Machine-learning estimates, not calculations

3C-SiC [F-43m], Ga on Si's site next to Y on C's site by ML-HSE06 hybrid DFT (remark: shallow levels aren't counted) → double donor level (2+/1+) above Ev 0.75 eV
monoclinic HfO₂, migration of the Ni interstitial, charge state +3 by ML-estimated r2SCAN meta-GGA → migration barrier 3.56 eV
corundum (Al₂O₃), Br(O)-Si(O) by ML-HSE06 hybrid DFT (remark: shallow levels aren't counted) → transition level (1-/3-) above Ev 7.92 eV